Within ML-HSE06 on a learned potential's paths, Al$_\text{i}$ diffusion in HgGaAlTe$_{4}$ (space group #82) (ion charge: 1, path: the easiest) is found to have an E$_{m}$ of 0.91 eV.

Within ML-r²SCAN, amorphous 61.5SiO$_{2}$-26.8MgO-11.7Sc$_{2}$O$_{3}$ (mol%) (remark: a learned potential made the glass) is found to have a predicted electronic gap counting tail states of 4.33 eV.

the cubic VN(100)/cubic CdS(110) interface was studied in ML-r²SCAN+rVV10 with HSE06 band edges (remark: this method failed a lab check), where its Φ$_{Bn}$ equals 0.10 eV.

In on Sn's site in CdSnF6 (space group R-3) (in the growth that favours it most) was studied in ML-r²SCAN with HSE06 band edges (remark: further charges may be stable), where its formation energy (E$_{F}$ = E$_{g}$/2) equals 0.73 eV.

Within ML-r²SCAN+rVV10, the Pt(111)–monolayer PdSe$_{2}$ interface is found to have an energy per unit area to separate the interface into unrelaxed slabs of 1.78 J/m2.

Antisite Y on the Ba sublattice (Y$_\text{Ba}$) in Ba$_{2}$Y$_{3}$AlIn$_{4}$O$_{14}$ (space group #65) (defect formation energy minimized over growth conditions) was studied in ML-r²SCAN with HSE06 band edges (remark: further charges may be stable), where its formation energy (E$_{F}$ = E$_{g}$/2) equals 0.73 eV.

the cubic FeCo(110)/cubic RbCaF$_{3}$(100) interface was studied in ML-r²SCAN+rVV10 with HSE06 band edges (remark: this method failed a lab check), where its Φ$_{Bn}$ equals 3.19 eV.

Within ML-r²SCAN, ScMnO$_{2}$ (space group #166) is found to have an optical dielectric constant calculated with r2SCAN of 6.50.

a film of orthorhombic YAlO$_{3}$(001) on orthorhombic Ta$_{3}$N$_{5}$(001) was studied in ML-r²SCAN+rVV10 (remark: this method failed a lab check), where its interfacial work of separation equals 2.11 J/m2.

Within ML-DD-RSH-CAM, Ag vacancy in Ag2GaAlS4 (space group I-4) (remark: further charges may be stable) is found to have a (0/-1) thermodynamic transition level above the valence band edge of 0.30 eV.

Within ML-r²SCAN, K$_{3}$Zn$_{2}$F$_{8}$ (space group #12) is found to have a G-modulus of 14.3 GPa.

the CdTe(001)/RuAl interface was studied in ML-r²SCAN, where its specific interface energy γ$_{i}$ equals 1.02 J/m2.

Ca$_{2}$Pt$_{4}$RhSi$_{3}$ (space group #115) was studied in ML-r²SCAN, where its predicted energy gap equals 0.00 eV.

Within ML-r²SCAN, Er3Zn7Ga4 (space group C2/m) is found to have an electron-phonon resistivity at 300 K of 26.8 uOhm cm.

Within ML-r²SCAN+rVV10, RaSr$_{4}$Se$_{5}$ (110) (space group #12) (from the bulk band edges) is found to have a VBM depth below vacuum of 4.69 eV.

Sr$_{2}$MnO$_{6}$ (space group #15) was studied in ML-r²SCAN+U, where its effective mass of electrons equals 12.5 m0.